Properties predicted by machine learning for known or invented materials (not simulated directly)

We ran ML-r2SCAN+rVV10 on Ho2GdCdO (P4/mmm) and found that its bare Drude plasma energy is 3.0 eV.
We ran ML-r2SCAN+rVV10 on amorphous In–Ba–O (36.1 at.% In, 4.9 at.% Ba and 59 at.% O) (remark: a learned potential made the glass) and found that its mean cation coordination number is 5.7.
We ran ML-r2SCAN and r2SCAN+rVV10 on Li₃LaErBeCuS₆ (No. 2) and found that its clamped-ion polarisability is 31 Å³ per formula unit.
We ran ML-r2SCAN+rVV10 on amorphous Al81Hf19 oxynitride with 50% N (remark: a learned potential made the glass) and found that its mean bond length is 1.92 Å.